Values estimated by a neural network (not first-principles results):

F$\bar{4}$3m AlP (110) covered by I$\bar{4}$3d Bi$_4$Si$_3$O$_{12}$ (110), fit 2
functional: ML-r2SCAN+rVV10 with HSE06 band edges
valence offset (film less substrate): -1.57 eV

I4/mmm BaO2(110) on P42/mnm SnO2(101)
functional: ML-r2SCAN+rVV10 with HSE06 band edges
valence offset (film less substrate): 1.75 eV